Machine-learning estimates, not calculations

## monoclinic hafnium dioxide, O-site Si next to Hf-site Fe
surrogate HSE06 results
remark: shallow levels aren't counted
(2+/4+) CTL above the VBM: 2.23 eV

## ZnO (zinc(II) oxide), H interstitial next to Zn-site Nb
surrogate HSE06 results
remark: shallow levels aren't counted
(2+/3+) CTL above the VBM: 1.52 eV

## monoclinic ZrO2 in P21/c, Mg on Zr's site next to interstitial vanadium (V, which isn't a vacancy)
ML-estimated HSE06 results
remark: shallow levels aren't counted
(0/+) CTL above the VBM: 2.94 eV

## BN in F-43m, interstitial Co next to interstitial H
ML-HSE06 results
remark: shallow levels aren't counted
(+/2+) CTL above the VBM: 2.58 eV

## beta-Si3N4 in P63/m, Ga on N's site next to Sn on Si's site
ML-estimated HSE06 results
remark: shallow levels aren't counted
(3-/2-) CTL above the VBM: 5.48 eV

## beta-Ga2O3 in C2/m, Mo on Ga's site next to Si on O's site
estimated HSE06 results
remark: shallow levels aren't counted
(2+/3+) CTL above the VBM: 1.84 eV

## Si (silicon), Si self-interstitial next to a Ni interstitial
ML-predicted HSE06 results
remark: shallow levels aren't counted
(0/2+) CTL above the VBM: 0.49 eV

## alpha-Al2O3 in R-3c, Sc on Al's site next to Sr on Al's site
ML-estimated HSE06 results
remark: shallow levels aren't counted
(0/+) CTL above the VBM: 0.82 eV

## cubic yttrium(III) oxide in Ia-3, O self-interstitial next to Y-site Mg
estimated HSE06 results
remark: shallow levels aren't counted
(3-/-) CTL above the VBM: 2.48 eV

## wurtzite beryllia, Na interstitial next to O-site S
ML-predicted HSE06 results
remark: shallow levels aren't counted
(2+/3+) CTL above the VBM: 0.34 eV

## quartz (silicon dioxide) in P3221, Na interstitial next to Si-site Ag
surrogate HSE06 results
remark: shallow levels aren't counted
(0/+) CTL above the VBM: 0.77 eV

## hafnon (hafnium orthosilicate), Hf-site Zr next to Hf-site Re
ML-HSE06 results
remark: shallow levels aren't counted
(+/2+) CTL above the VBM: 2.44 eV

## cubic indium sesquioxide, O-site N next to In-site Be
surrogate HSE06 results
remark: shallow levels aren't counted
(-/+) CTL above the VBM: 2.4 eV

## MgO in Fm-3m, I on O's site next to Ti on Mg's site
ML-HSE06 results
remark: shallow levels aren't counted
(2+/3+) CTL above the VBM: 2.67 eV

## wurtzite GaN in P63mc, Y on Ga's site next to interstitial Cu
ML-predicted HSE06 results
remark: shallow levels aren't counted
(-/+) CTL above the VBM: 3.07 eV

## 4H-silicon carbide, C-site N next to C-site In
surrogate HSE06 results
remark: shallow levels aren't counted
(0/+) CTL above the VBM: 1.15 eV

## HfZrO4 (HZO) in Pc, O vacancy next to Hf-site Zn, atomically ordered alloy
estimated HSE06 results
remark: shallow levels aren't counted
(0/2+) CTL above the VBM: 0.92 eV

## Si2N2O in Cmc21, O on N's site next to O on Si's site
ML-estimated HSE06 results
remark: shallow levels aren't counted
(-/0) CTL above the VBM: 2.92 eV

## rutile (titania), F interstitial next to Ti-site Na
ML-HSE06 results
remark: shallow levels aren't counted
(2-/-) CTL above the VBM: 0.76 eV

## ZnSe (zinc(II) selenide), antisite Zn on the Se sublattice next to Zn-site W
surrogate HSE06 results
remark: shallow levels aren't counted
(2+/3+) CTL above the VBM: 0.52 eV

## hexagonal La2O3 in P-3m1, Sn on La's site next to interstitial Be
ML-predicted HSE06 results
remark: shallow levels aren't counted
(3-/-) CTL above the VBM: 4.7 eV

## rhombohedral lanthanum aluminum oxide in R-3c, La-site Hf next to La-site Ca
ML-predicted HSE06 results
remark: shallow levels aren't counted
(0/+) CTL above the VBM: 0.21 eV

## GaAs (gallium(III) arsenide), F interstitial next to Ga-site Cu
surrogate HSE06 results
remark: shallow levels aren't counted
(2-/-) CTL above the VBM: 0.78 eV

## InP (indium(III) phosphide), P-site F next to P-site F
ML-predicted HSE06 results
remark: shallow levels aren't counted
(2+/4+) CTL above the VBM: 0.13 eV